Please note that all values here are machine-learned estimates of the indicated method's results, not actual calculations or measurements. Some random noise has been added.

Method: ML-predicted HSE06; property: binding energy (neutral pair relative to its separate neutral parts, positive if bound); structure: SiGe, ordered as zinc blende (the real alloy is random) containing an extra Ru atom between lattice sites and substitutional Pt on the Ge site as nearest neighbours; value: about 1.5 eV.
Based on ML-predicted r2SCAN, the best-site segregation energy for C at a site normally held by Si at the buried interface of K-covered Si(001) (remark: an idealized interface) is estimated at -0.2 eV.
Estimated relaxed work of separation (cost per unit area of detaching the film, with the impurity on the more favourable face) for the Ni(001)/Ga2O3(010) (β-gallia structure) interface after the addition of H at a dose of 5.8e14 cm^-2 (remark: not checked against measurements) (ML-predicted r2SCAN): about 1.63 J/m².
For a complex of one Al atom in an interstitial position and an interstitial Au atom at nearest-neighbour separation in 4H-SiC, the pair binding strength (energy by which the neutral pair lies below its separate neutral constituents) expected from ML-predicted HSE06 is 2.4 eV.
Checked the ML-predicted r2SCAN segregation energy (final minus initial energy as the dopant leaves the semiconductor interior for the best interface site) for substitutional Sn at the interface of Cu on Ge(110) (remark: an idealized interface) and got -0.3 eV.
The entry for the Cu(111)/rock salt-type LiF(110) junction incorporating 12.5 atoms of F per square nanometre (remark: not checked against measurements) records the ML-predicted r2SCAN separation energy per unit area (after relaxation, impurity kept on the side that minimizes the energy) as about 0.7 J/m2.
Our ML-predicted r2SCAN estimate of the separation energy per unit area (after relaxation, impurity kept on the side that minimizes the energy) for NiAl(110) in contact with α-MoB-type WB(110) across an interface containing N at 1/3 monolayer coverage (remark: not checked against measurements) is 1.86 J/m2.
The table lists the ML-predicted HSE06 defect binding energy (pair and separate parts all uncharged, positive means bound) for the first-neighbour pair formed by substitutional Bi on the Ge site and the Sn_Ge substitutional defect in Ge (Fd-3m) as 0.38 eV.
Question: For the Ru_i defect at the junction of amorphous Y0.8Ta0.2O1.7 and SiGe3(001) (remark: an idealized interface; a learned potential made the glass), what is the dopant segregation energy (best interface site relative to the semiconductor interior, negative if the interface is preferred) in ML-predicted r2SCAN? Answer: about -0.19 eV.
Here the work of separation for C49-type HfSi2(111) covered first with N at a coverage of 0.81 ML and then with Al(111) (remark: this method has passed no lab check, and failed one on pairs that react) is given by ML-predicted r2SCAN+rVV10 as 1.64 J/m².
With exchange and correlation described by ML-predicted HSE06, the neutral-pair binding energy for the Mo-on-Sr substitution with S occupying one O site as its nearest neighbour in SrTiO3 is 1.0 eV.
